Approximate values from a learned model for materials that may not exist (not simulated directly)

With ML-GGA-PBEsol, we obtain for ordered Zr0.5Ti0.5Fe2 (P-3m1) a bulk resistivity at room temperature of 38 μΩ·cm.
Calculations on the calcium copper germanide Ca2Cu6Ge5 (I4/mmm) with ML-r²SCAN yield a bulk resistivity at room temperature of 16 μΩ·cm.
With ML-r²SCAN, we obtain for the holmium copper aluminum silicide Ho3Cu3AlSi2 (Cmc21) a bulk resistivity at room temperature of 43 μΩ·cm.
Calculations on the neodymium nickel germanide NdNiGe (Pnma) with ML-r²SCAN yield a bulk resistivity at room temperature of 91 μΩ·cm.
Calculations on Ti4V12P15N5 (I4/m) with ML-r²SCAN yield a bulk resistivity at room temperature of 100 μΩ·cm.
Calculations on NaCa2Ti12Se10S3 (R-3m) with ML-GGA-PBEsol yield a bulk resistivity at room temperature of 116 μΩ·cm.
With ML-r²SCAN, we obtain for intermetallic SrAu3Mg3 (Pmmn) a bulk resistivity at room temperature of 18 μΩ·cm.
Calculations on Th5Ge2As2 (Cmce) with ML-r²SCAN yield a bulk resistivity at room temperature of 101 μΩ·cm.
With ML-GGA-PBEsol, we obtain for intermetallic Ta2PtAl3 (P-1) a bulk resistivity at room temperature of 38 μΩ·cm.
Calculations on the zirconium selenide Zr2Se (P63/mmc) with ML-r²SCAN yield a bulk resistivity at room temperature of 62 μΩ·cm.
Calculations on Fe4SnSb (P-62m) with ML-r²SCAN yield a bulk resistivity at room temperature of 39 μΩ·cm.
Calculations on Ta4ZnGe (P4/mcc) with ML-r²SCAN yield a bulk resistivity at room temperature of 51 μΩ·cm.
With ML-r²SCAN, we obtain for ScZrN (P-6m2) a bulk resistivity at room temperature of 52 μΩ·cm.
With ML-r²SCAN, we obtain for Pr2Bi (I4/mmm) a bulk resistivity at room temperature of 62 μΩ·cm.
Calculations on Li2InAg4Sn2Pt3 (Amm2) with ML-PBEsol + SOC yield a bulk resistivity at room temperature of 14 μΩ·cm.
With ML-r²SCAN, we obtain for intermetallic LuSc3Al8 (R3m) a bulk resistivity at room temperature of 22 μΩ·cm.
Calculations on intermetallic Fe5Co3 (Im-3m) with ML-r²SCAN yield a bulk resistivity at room temperature of 3.3 μΩ·cm.
With ML-r²SCAN, we obtain for Lu3Ga5Si2Ni18Pd (I4mm) a bulk resistivity at room temperature of 28 μΩ·cm.
Calculations on DyMgGa (P-62m) with ML-r²SCAN yield a bulk resistivity at room temperature of 44 μΩ·cm.
Calculations on intermetallic TiV2Mo5 (I4/mmm) with ML-r²SCAN yield a bulk resistivity at room temperature of 10 μΩ·cm.
With ML-r²SCAN, we obtain for NaBa2O (Cmme) a bulk resistivity at room temperature of 26 μΩ·cm.
With ML-GGA-PBEsol, we obtain for MgNbAl2TcMo2W (P1) a bulk resistivity at room temperature of 42 μΩ·cm.
With ML-r²SCAN, we obtain for intermetallic TaAuZn2 (Fm-3m) a bulk resistivity at room temperature of 23 μΩ·cm.
Calculations on the copper yttrium phosphide CuYP (P-62m) with ML-r²SCAN yield a bulk resistivity at room temperature of 52 μΩ·cm.
Calculations on the lanthanum thorium titanium nitride La4ThTi4N7 (R-3m) with ML-r²SCAN yield a bulk resistivity at room temperature of 49 μΩ·cm.
Calculations on ordered CuIn0.5Al0.5 (Fm-3m) with ML-PBEsol + SOC yield a bulk resistivity at room temperature of 8 μΩ·cm.
With ML-r²SCAN, we obtain for YSc7Re2Si4C (C2/m) a bulk resistivity at room temperature of 133 μΩ·cm.
With ML-r²SCAN, we obtain for the lanthanum tungsten arsenide LaW2As5 (P21) a bulk resistivity at room temperature of 103 μΩ·cm.
With ML-GGA-PBEsol, we obtain for intermetallic ScZrRuRh (F-43m) a bulk resistivity at room temperature of 6 μΩ·cm.
Calculations on the rhodium selenide RhSe2 (Pnma) with ML-GGA-PBEsol yield a bulk resistivity at room temperature of 113 μΩ·cm.
Calculations on ordered Y2Al0.5In0.5Rh2 (C2/c) with ML-PBEsol + SOC yield a bulk resistivity at room temperature of 82 μΩ·cm.
Calculations on intermetallic Y2Mg3Cu2 (C2/m) with ML-GGA-PBEsol yield a bulk resistivity at room temperature of 28 μΩ·cm.